Neither calculated nor measured, every value below is a machine-learned model's estimate of what the named method would find. Some random noise has been added.

[surrogate HSE] The defect-defect binding energy for a single platinum atom replacing Mo next to the Cr_Mo substitutional defect in 1L MoS2 (remark: all defects neutral) is about 0.7 eV.
Turning to a substitutional selenium atom at an interface site in the TiAl2 (relaxed from COD 1528043)/Si(111) stack (remark: an idealized interface), the surrogate r²SCAN interface segregation energy amounts to -1.5 eV.
For an interface holding 6.5e14 atoms/cm² of chromium between Zn(0001) and TiO2(110) (rutile type) (remark: this method failed a lab check: a work of adhesion's change between two substrates), the work of separation (relaxed separated slabs minus the joined interface, per unit area, with the impurity on its preferred side) at the surrogate r2SCAN+rVV10 level of theory is 1.85 J m⁻².
The surrogate r²SCAN prediction for the segregation energy of an interstitial fluorine atom at the Si(110) face beneath a layer of V3Ge (remark: an idealized interface) is about -1.4 eV.
